Machine-learning estimates, not calculations

Task: estimate the ML-predicted r2SCAN result for interstitial vanadium diffusion in cubic zinc telluride in F$\bar{4}$3m (zinc-blende, triply positive).
Answer: migration barrier 1.28 eV

Task: estimate the estimated HSE06 result for interstitial barium diffusion in tetragonal tin dioxide in P4$_{2}$/mnm (rutile, doubly positive).
Answer: migration barrier 1.37 eV

Q: What does estimated HSE06 give for Cl on F's site next to a vacancy of Ca in CaF2 in Fm-3m?
A: The E$_{bind}$ (positive = bound) for neutral pair from neutral constituents is 3.74 eV.

Task: estimate the ML-estimated HSE06 result for N on O's site next to N on O's site in wurtzite BeO in P63mc (remark: shallow levels aren't counted).
Answer: (+2/+1) double donor level above the valence band 1.52 eV

Task: estimate the ML-predicted HSE06 result for a defect pair of magnesium at the aluminum position and sodium at the aluminum position (MgAl–NaAl) in sapphire (alumina).
Answer: E$_{bind}$ (positive = bound) for ($\mathrm{Mg_{Al}}$-$\mathrm{Na_{Al}}$)$^{-1}$ from $\mathrm{Mg_{Al}}^{-1}$ + $\mathrm{Na_{Al}}^{0}$ 0.5 eV

Q: What does estimated HSE06 give for a defect pair of beryllium at the hafnium position and tungsten at the hafnium position (BeHf–WHf) in m-hafnium oxide (remark: shallow levels aren't counted)?
A: The (0/-1) acceptor level above the valence band is 3.41 eV.

Task: estimate the ML-predicted HSE06 result for a defect pair of hafnium at the indium position and an indium vacancy defect (HfIn–VIn) in bixbyite indium oxide in Ia$\bar{3}$.
Answer: E$_{bind}$ (positive = bound) for ($\mathrm{Hf_{In}}$-$\mathrm{Vac_{In}}$)$^{+1}$ from $\mathrm{Hf_{In}}^{+1}$ + $\mathrm{Vac_{In}}^{0}$ 0.49 eV

Q: What does estimated r2SCAN give for interstitial bromine diffusion in cubic YAG in Ia$\bar{3}$d (garnet, singly positive)?
A: The migration barrier is 1.13 eV.

Task: estimate the estimated HSE06 result for a defect pair of fluorine at the carbon position and sulfur at the carbon position (FC–SC) in 4H-silicon carbide (remark: shallow levels aren't counted).
Answer: (+2/+1) double donor level above the valence band 2.04 eV

Q: What does estimated HSE06 give for a defect pair of copper at the zirconium position and indium at the zirconium position (CuZr–InZr) in monoclinic zirconia in P2$_{1}$/c?
A: The E$_{bind}$ (positive = bound) for ($\mathrm{Cu_{Zr}}$-$\mathrm{In_{Zr}}$)$^{+1}$ from $\mathrm{Cu_{Zr}}^{+1}$ + $\mathrm{In_{Zr}}^{0}$ is 0.86 eV.

Q: What does surrogate HSE06 give for a defect pair of silver at the cadmium position and iodine at the tellurium position (AgCd–ITe) in zinc-blende cadmium telluride?
A: The E$_{bind}$ (positive = bound) for Fermi energy at the valence band edge is 0.35 eV.

Task: estimate the ML-r2SCAN result for C migration by the vacancy mechanism in ZnSe in F-43m (zinc-blende, on Se's site, paired with a vacancy of Se, charge -2).
Answer: migration barrier 2.34 eV

Q: What does ML-estimated HSE06 give for a defect pair of substitutional nitrogen and a lithium interstitial defect ($\mathrm{N_{C}}$–$\mathrm{Li_{i}}$) in diamond (carbon)?
A: The E$_{bind}$ (positive = bound) for ($\mathrm{N_{C}}$-$\mathrm{Li_{i}}$)$^{0}$ from $\mathrm{N_{C}}^{-1}$ + $\mathrm{Li_{i}}^{+1}$ is 3.65 eV.

Q: What does surrogate HSE06 give for Cl on O's site next to Li on Si's site in Si2N2O in Cmc21?
A: The E$_{bind}$ (positive = bound) for ($\mathrm{Cl_{O}}$-$\mathrm{Li_{Si}}$)$^{-2}$ from $\mathrm{Cl_{O}}^{+1}$ + $\mathrm{Li_{Si}}^{-3}$ is 3.57 eV.

Task: estimate the ML-HSE06 result for a defect pair of carbon at the oxygen position and silicon at the tin position (CO–SiSn) in romarchite (tin monoxide).
Answer: E$_{bind}$ (positive = bound) for ($\mathrm{C_{O}}$-$\mathrm{Si_{Sn}}$)$^{+6}$ from $\mathrm{C_{O}}^{+4}$ + $\mathrm{Si_{Sn}}^{0}$ + 2 h⁺ 1.35 eV

Task: estimate the ML-HSE06 result for a defect pair of substitutional strontium and an oxygen interstitial defect ($\mathrm{Sr_{Si}}$–$\mathrm{O_{i}}$) in diamond cubic silicon in Fd$\bar{3}$m.
Answer: E$_{bind}$ (positive = bound) for Fermi energy at mid-gap 1.1 eV

Task: estimate the ML-HSE06 result for a defect pair of arsenic at the boron position and cadmium at the boron position (AsB–CdB) in c-boron nitride.
Answer: E$_{bind}$ (positive = bound) for Fermi energy at the conduction band edge 0.15 eV

Task: estimate the ML-predicted HSE06 result for a defect pair of sulfur at the nitrogen position and zirconium at the silicon position (SN–ZrSi) in β-silicon nitride.
Answer: E$_{bind}$ (positive = bound) for neutral pair from neutral constituents 1.4 eV

Q: What does surrogate HSE06 give for a defect pair of arsenic at the nitrogen position and zirconium at the aluminum position (AsN–ZrAl) in w-aluminum nitride?
A: The E$_{bind}$ (positive = bound) for ($\mathrm{As_{N}}$-$\mathrm{Zr_{Al}}$)$^{+3}$ from $\mathrm{As_{N}}^{+2}$ + $\mathrm{Zr_{Al}}^{+1}$ is -0.68 eV.

Task: estimate the ML-r2SCAN result for interstitial tantalum diffusion in cubic germanium in Fd$\bar{3}$m (diamond-cubic, net charge 0).
Answer: migration barrier 1.79 eV

Q: What does estimated HSE06 give for a defect pair of boron at the magnesium position and a lithium interstitial defect ($\mathrm{B_{Mg}}$–$\mathrm{Li_{i}}$) in B1 magnesium oxide?
A: The E$_{bind}$ (positive = bound) for Fermi energy at mid-gap is 0.31 eV.

Q: What does ML-HSE06 give for a defect pair of a silicon vacancy defect and a nitrogen interstitial defect ($\mathrm{Vac_{Si}}$–$\mathrm{N_{i}}$) in low quartz (silica) (remark: shallow levels aren't counted)?
A: The (0/-1) acceptor level above the valence band is 3.15 eV.

Q: What does ML-estimated HSE06 give for a defect pair of molybdenum at the gallium position and the oxygen self-interstitial ($\mathrm{Mo_{Ga}}$–$\mathrm{O_{i}}$) in beta-gallium oxide?
A: The E$_{bind}$ (positive = bound) for ($\mathrm{Mo_{Ga}}$-$\mathrm{O_{i}}$)$^{+3}$ from $\mathrm{Mo_{Ga}}^{+2}$ + $\mathrm{O_{i}}^{+1}$ is -0.04 eV.

Q: What does estimated HSE06 give for Cu on Ti's site next to interstitial Ni in rutile TiO2 in P42/mnm?
A: The E$_{bind}$ (positive = bound) for neutral pair from neutral constituents is 3.69 eV.